Machine-learning estimates for real and hypothetical materials.

interface of La0.5Bi0.5Sc0.75In0.25O3 with PbSnO3, strained to SrTiO3 (001) by an ML model of a dielectric-dependent hybrid + spin-orbit coupling (remark: this method failed a lab check) => valence band offset ΔEv (positive if lower in the second layer) 0.4 eV
bcc Li(110) on top of hexagonal Co(10-10) by ML-r²SCAN+rVV10 (remark: this method failed a lab check) => work per unit area to separate the interface into two free surfaces 2.3 J/m2
Ag18Se82 glass by ML-r²SCAN+rVV10 (remark: a learned potential made the glass) => density ρ 5.3 g cm⁻³
1L-ZrSe2/Hf(0001) by ML-r²SCAN+rVV10 => rigid work of separation 2.4 J/m2
Si0.87La0.13OxNy glass (N/(N+O) = 0.65) by ML-r²SCAN with HSE06's shift (remark: a learned potential made the glass; this method failed a lab check) => predicted Tauc bandgap Eg 4.7 eV
monoclinic C8H14N4NiO8 in C2/c, #15 by ML-r²SCAN+rVV10 => ΔHf -0.6 eV/atom
triclinic CsRb5CaSn8O20 in P1, #1 by ML-r2SCAN meta-GGA => ΔHf -1.9 eV/atom
1L-MoSSe (Se side down)/CoSi2(110) by ML-r²SCAN+rVV10 with HSE06 band edges (remark: this method failed a lab check) => electron barrier height 0.8 eV